Estimates for ideal, clean interfaces

Compound  Theory  Remark  Work of separation [J/m²]
P21/m ZrTe3(001) on Pm-3m ThRh3(100)  estimated r2SCAN+rVV10  -  2.45
BP(111)B grown on Ca2Pt3O8(0001)  estimated r2SCAN+rVV10  -  2.47
HfB2(0001) grown on SnSe(100) [Pnma]  estimated r2SCAN+rVV10  this method failed a lab check: work of separation  2.45
LaBO3(101) grown on BaBr2(100)  estimated r2SCAN+rVV10  -  0.8
Pnma IrGe(001) on Fm-3m Al(100)  estimated r2SCAN+rVV10  -  3.01
TiO2(100) [P4_2/mnm] grown on LiRhO2(10-14)  estimated r2SCAN+rVV10  -  1.11
NaHoS2(0001) grown on InGaO3(10-10)  estimated r2SCAN+rVV10  -  0.7
Ag2F(01-11) grown on ZrTe(10-11)  estimated r2SCAN+rVV10  -  2.51
Pd(100) grown on HfGe2(021)  estimated r2SCAN+rVV10  -  3.68
β-W(100) grown on Hf2N2S(01-11)  estimated r2SCAN+rVV10  this method failed a lab check: work of separation  2.95
Ti2O(10-10) grown on Ru7B3(0001)  estimated r2SCAN+rVV10  -  6.09
TaNi3(001) grown on YCu5(10-10)  estimated r2SCAN+rVV10  -  3.89
IrO2(101) grown on PtSi(100)  estimated r2SCAN+rVV10  -  2.9
I4/mmm TiGa3(112) on I4/mmm MoSi2(001)  estimated r2SCAN+rVV10  -  2.69
Ir(100) grown on Pd7Se2(100)  estimated r2SCAN+rVV10  -  3.81
V3Sn(100) grown on Sr2GeSe4(010)  estimated r2SCAN+rVV10  this method failed a lab check: work of separation  1.6
SmRh(110) grown on MoB2(10-11)  estimated r2SCAN+rVV10  -  3.62
NbC(100) grown on SnTe(100)  estimated r2SCAN+rVV10  this method failed a lab check: work of separation  1.02
Ag(001) on a BeAl2O4(101) substrate  estimated r2SCAN+rVV10  this method failed a lab check: a work of adhesion's change between two substrates  0.85
Cd(0001) on a MoC(10−11) substrate  estimated r2SCAN+rVV10  this method has passed no lab check, and failed one on pairs that react  2
Hf3Ge(110) grown on GdGaO3(001)  estimated r2SCAN+rVV10  this method failed a lab check: work of separation  3.24
NaInSe2(10-14) grown on Li2S(110)  estimated r2SCAN+rVV10  -  0.68
VTc(100) grown on TaTe4(100)  estimated r2SCAN+rVV10  -  2.94
Zr3Ge(100) grown on NaYS2(10-14)  estimated r2SCAN+rVV10  this method failed a lab check: work of separation  1.43
InTe(100) grown on Cu15Si4(100)  estimated r2SCAN+rVV10  -  1.3
Ir2P(100) grown on NiAl(110)  estimated r2SCAN+rVV10  -  4.98
FeP2(101) grown on KNbO3(100)  estimated r2SCAN+rVV10  -  0.43
C2/m Nb2Se(100) on P63/mmc MnSb(10-10)  estimated r2SCAN+rVV10  -  1.42
Mo(110) grown on Ca2Sn(001)  estimated r2SCAN+rVV10  this method failed a lab check: work of separation  2.19
Fm-3m Ag(110) on I4/m Hf5Te4(110)  estimated r2SCAN+rVV10  -  1.27
TiSi2(111) [Fddd] grown on Ca(111)  estimated r2SCAN+rVV10  -  2.01
TiGa3(001) grown on Sc2Se3(001)  estimated r2SCAN+rVV10  this method failed a lab check: work of separation  1.28